HoMn2Ge2 (I4/mmm) / ML-DFT-r2SCAN / bulk modulus of elasticity: 87 GPa
MnNb₂ (I4/mmm) / ML-DFT-r2SCAN / bulk modulus of elasticity: 211 GPa
Rh₇Ir (Fm3̄m) / ML-DFT-r2SCAN / bulk modulus of elasticity: 298 GPa
Bi₂Zn₂Te₄O₁₃ (Pbam) / ML-DFT-r2SCAN / bulk modulus of elasticity: 49 GPa
BGa2N3 (Cmc21) / ML-DFT-r2SCAN / bulk modulus of elasticity: 229 GPa
Sc₂YSiN (P4/mmm) / ML-DFT-r2SCAN / bulk modulus of elasticity: 116 GPa
Cu₉Rh₂Y₃ (Immm) / ML-DFT-r2SCAN / bulk modulus of elasticity: 122 GPa
Y6Si2SeS3 (C2/m) / ML-DFT-r2SCAN / bulk modulus of elasticity: 81 GPa
Ba₇CaY₈Si₁₆Au₁₆ (Pm) / ML-DFT-r2SCAN / bulk modulus of elasticity: 74 GPa
SnCo₂NiO₆ (P1) / ML-r2SCAN+U / bulk modulus of elasticity: 205 GPa
IrAgTi₇S₁₄ (C2/m) / ML-DFT-r2SCAN / bulk modulus of elasticity: 51 GPa
Cd₂SrBaP₂ (Cm) / ML-DFT-r2SCAN / bulk modulus of elasticity: 45 GPa
Sc₆Cr₂V₃ (P2₁/c) / ML-DFT-r2SCAN / bulk modulus of elasticity: 68 GPa
GdGePt₈Au₂ (P3̄1m) / ML-DFT-r2SCAN / bulk modulus of elasticity: 192 GPa
CaSnSiMo₂ (I4mm) / ML-DFT-r2SCAN / bulk modulus of elasticity: 110 GPa
WRe₇Li₁₆Br₈ (Cmce) / ML-DFT-r2SCAN / bulk modulus of elasticity: 33 GPa
CaSF₆ (C2) / ML-DFT-r2SCAN / bulk modulus of elasticity: 15 GPa
TiMn4In3 (P4/mmm) / ML-DFT-r2SCAN / bulk modulus of elasticity: 73 GPa
CdBeS2 (Pmc21) / ML-DFT-r2SCAN / bulk modulus of elasticity: 74 GPa
Sc₂CeAg (Cmcm) / ML-DFT-r2SCAN / bulk modulus of elasticity: 53 GPa
Pt₂GaInHf₄ (P6̄m2) / ML-DFT-r2SCAN / bulk modulus of elasticity: 144 GPa
Zr2TiInCo2Rh2 (R3m) / ML-DFT-r2SCAN / bulk modulus of elasticity: 160 GPa
Fe₈MgO₁₃ (P1) / ML-r2SCAN+U / bulk modulus of elasticity: 186 GPa
Ti6Fe16Si7 (Fm-3m) / ML-DFT-r2SCAN / bulk modulus of elasticity: 154 GPa
AlMnTi (I4mm) / ML-DFT-r2SCAN / bulk modulus of elasticity: 112 GPa
SnFeDy (P4/nmm) / ML-DFT-r2SCAN / bulk modulus of elasticity: 79 GPa
CoNiCaAs₂ (I4/mmm) / ML-DFT-r2SCAN / bulk modulus of elasticity: 89 GPa
Mo₃Zn₆S₁₀O₅ (P4̄2m) / ML-DFT-r2SCAN / bulk modulus of elasticity: 36 GPa
Rh₂AlCa (P4/mmm) / ML-DFT-r2SCAN / bulk modulus of elasticity: 118 GPa
Co₂GdSi₂ (I4/mmm) / ML-DFT-r2SCAN / bulk modulus of elasticity: 148 GPa
Ag₂MgGe₂O₆ (C2/m) / ML-DFT-r2SCAN / bulk modulus of elasticity: 109 GPa
Ba₃P₂ (Ia3̄) / ML-r2SCAN+rVV10 / bulk modulus of elasticity: 30 GPa